Crystal; Functional; Remark; Result
KNbO3/Sr0.5Ca0.5ZrO3 on LaAl0.5Lu0.5O3(001); an ML model of a dielectric-dependent hybrid+SOC; this method failed a lab check; barrier height for holes going from KNbO₃ to Sr₀.₅Ca₀.₅ZrO₃ 0.5 eV
Ba₀.₅Sr₀.₅ZrO₃/BiInO₃ interface, (001) orientation, at the in-plane lattice constant of PrScO₃; an ML model of a dielectric-dependent hybrid+SOC; this method failed a lab check; barrier height for holes going from Ba₀.₅Sr₀.₅ZrO₃ to BiInO₃ -1.3 eV
NaSbO₃/KTa₀.₇₅Nb₀.₂₅O₃ interface, (001) orientation, at the in-plane lattice constant of K₀.₅Ag₀.₅Ta₀.₇₅Sb₀.₂₅O₃; an ML model of a dielectric-dependent hybrid+SOC; this method failed a lab check; barrier height for holes going from NaSbO₃ to KTa₀.₇₅Nb₀.₂₅O₃ -0.4 eV
BaHf₀.₅Ge₀.₅O₃/Sr₀.₅Pb₀.₅Zr₀.₂₅Ti₀.₇₅O₃ interface, (001) orientation, at the in-plane lattice constant of PbSnO₃; an ML model of a dielectric-dependent hybrid+SOC; this method failed a lab check; barrier height for holes going from BaHf₀.₅Ge₀.₅O₃ to Sr₀.₅Pb₀.₅Zr₀.₂₅Ti₀.₇₅O₃ -1.1 eV
β-Al₀.₇₅In₀.₅Ga₀.₇₅O₃/β-Ga₂O₃ interface, (010) orientation, at the in-plane lattice constant of β-Al₀.₂₅Ga₁.₇₅O₃; an ML model of a dielectric-dependent hybrid+SOC; this method failed a lab check; barrier height for holes going from β-Al₀.₇₅In₀.₅Ga₀.₇₅O₃ to β-Ga₂O₃ 0.1 eV
β-Al1.25Ga0.75O3/β-Al0.5Ga1.5O3 on β-Ga2O3(001); an ML model of a dielectric-dependent hybrid+SOC; this method failed a lab check; barrier height for holes going from β-Al₁.₂₅Ga₀.₇₅O₃ to β-Al₀.₅Ga₁.₅O₃ -0.2 eV
LaLuO₃/Sr₀.₅Pb₀.₅ZrO₃ interface, (001) orientation, at the in-plane lattice constant of LaLuO₃; an ML model of a dielectric-dependent hybrid+SOC; this method failed a lab check; barrier height for holes going from LaLuO₃ to Sr₀.₅Pb₀.₅ZrO₃ -0.4 eV
YInO3/CaHf0.75Ti0.25O3 on BaTiO3(001); an ML model of a dielectric-dependent hybrid+SOC; this method failed a lab check; barrier height for holes going from YInO₃ to CaHf₀.₇₅Ti₀.₂₅O₃ 0.5 eV
β-(Al₀.₃₇₅Ga₀.₆₂₅)₂O₃/β-(Al₀.₇₅Ga₀.₂₅)₂O₃ interface, (001) orientation, at the in-plane lattice constant of β-Al₀.₅In₀.₂₅Ga₁.₂₅O₃; an ML model of a dielectric-dependent hybrid+SOC; this method failed a lab check; barrier height for holes going from β-Al₀.₇₅Ga₁.₂₅O₃ to β-Al₁.₅Ga₀.₅O₃ 0.2 eV
Ca0.5Pb0.5HfO3/YInO3 on Ba0.5Pb0.5Ti0.25Ge0.75O3(001); an ML model of a dielectric-dependent hybrid+SOC; this method failed a lab check; barrier height for holes going from Ca₀.₅Pb₀.₅HfO₃ to YInO₃ 0.9 eV
β-Al0.25Ga1.75O3/β-In0.5Ga1.5O3 on β-AlIn0.5Ga0.5O3(001); an ML model of a dielectric-dependent hybrid+SOC; this method failed a lab check; barrier height for holes going from β-Al₀.₂₅Ga₁.₇₅O₃ to β-In₀.₅Ga₁.₅O₃ 0.0 eV
β-Al₀.₂₅In₀.₅Ga₁.₂₅O₃/β-Al₀.₅In₀.₅GaO₃ interface, (001) orientation, at the in-plane lattice constant of β-AlGaO₃; an ML model of a dielectric-dependent hybrid+SOC; this method failed a lab check; barrier height for holes going from β-Al₀.₂₅In₀.₅Ga₁.₂₅O₃ to β-Al₀.₅In₀.₅GaO₃ 0.0 eV
PbSn0.75Ti0.25O3/KTa0.5Nb0.5O3 on SrTiO3(001); an ML model of a dielectric-dependent hybrid+SOC; this method failed a lab check; barrier height for holes going from PbSn₀.₇₅Ti₀.₂₅O₃ to KTa₀.₅Nb₀.₅O₃ 0.8 eV
PbHf₀.₇₅Ti₀.₂₅O₃/PbHf₀.₅Sn₀.₅O₃ interface, (001) orientation, at the in-plane lattice constant of SrHfO₃; an ML model of a dielectric-dependent hybrid+SOC; this method failed a lab check; barrier height for holes going from PbHf₀.₇₅Ti₀.₂₅O₃ to PbHf₀.₅Sn₀.₅O₃ 0.2 eV
β-AlIn₀.₅Ga₀.₅O₃/β-Al₁.₅In₀.₂₅Ga₀.₂₅O₃ interface, (2̄01) orientation, at the in-plane lattice constant of β-Al₀.₇₅Ga₁.₂₅O₃; an ML model of a dielectric-dependent hybrid+SOC; this method failed a lab check; barrier height for holes going from β-AlIn₀.₅Ga₀.₅O₃ to β-Al₁.₅In₀.₂₅Ga₀.₂₅O₃ 0.5 eV
Sr₀.₅Pb₀.₅Sn₀.₅Ti₀.₅O₃/KNb₀.₂₅Sb₀.₇₅O₃ interface, (001) orientation, at the in-plane lattice constant of LaScO₃; an ML model of a dielectric-dependent hybrid+SOC; this method failed a lab check; barrier height for holes going from Sr₀.₅Pb₀.₅Sn₀.₅Ti₀.₅O₃ to KNb₀.₂₅Sb₀.₇₅O₃ 1.0 eV